Rough figures, taken from calculations and perturbed at random

Within approximate HSE06 hybrid DFT, a F_O-O_i pair in α-alumina (space group R-3c, #167) (remark: the host may rearrange around F_O–O_i(+2); the host may rearrange around O_i(+2)) is found to have a pairing energy (energy released on pairing) for Fermi level at the valence band maximum of 0.47 eV.

A Ga_Si-Sn_Si pair in Si (silicon) was studied in approximate HSE06 hybrid DFT, where its acceptor ionization energy (0/-1) equals 0.51 eV.

A B_Si-Cl_C pair in 4H-silicon carbide was studied in approximate HSE06 hybrid DFT, where its acceptor ionization energy (0/-1) equals 2.89 eV.

Migration of the Mg_Ga–V_Ga pair in GaN (gallium nitride) (q=-4) was studied in approximate HSE06 hybrid DFT (remark: The guest and the vacancy have formal charges of one sign, so they may repel, and be kept together only by the definition), where its (0 0 1) in-plane migration barrier equals 2.5 eV.

Within approximate HSE06 hybrid DFT, a Ta_Hf-Y_Hf pair in m-hafnium oxide is found to have a pairing energy (energy released on pairing) for Ta_Hf^• + Y_Hf^× ⇌ (Ta_Hf-Y_Hf)^• of 0.27 eV.